Estimates for ideal, clean interfaces

surrogate r2SCAN+rVV10 run on ZrSi2(001) (Cmcm) on a HoMg(110) (Pm-3m) substrate finished: work per unit area to separate the interface into two free surfaces = 2.5 J/m^2
surrogate r2SCAN+rVV10 run on Cmcm HfTe5(010) on P4/nmm HfSiS(001) finished: work per unit area to separate the interface into two free surfaces = 0.25 J/m^2
surrogate r2SCAN+rVV10 run on RuB2(001) (Pmmn) on a KInTe2(211) (I4/mcm) substrate (remark: this method failed a lab check: work of separation) finished: work per unit area to separate the interface into two free surfaces = 1.68 J/m^2
surrogate r2SCAN+rVV10 run on Hf(0001) (P6_3/mmc) on an InP(111)A (F-43m) substrate (remark: this method failed a lab check: work of separation) finished: work per unit area to separate the interface into two free surfaces = 2.89 J/m^2